{"compound": "K2Rb4UNbF12", "space_group": "#1", "method": "ML-r²SCAN+U", "CBM effective mass [mₑ]": 0.82}